Estimates for ideal, clean interfaces

Mo5Ge3(110) (I4/mcm) on a Pm(0001) (P63/mmc) substrate was studied in ML-estimated r2SCAN+rVV10, where its work of separation equals 3.1 J/m².

Pmmn TaNi3(010) on Pm-3m ScPt(110) was studied in ML-estimated r2SCAN+rVV10, where its work of separation equals 3.9 J/m².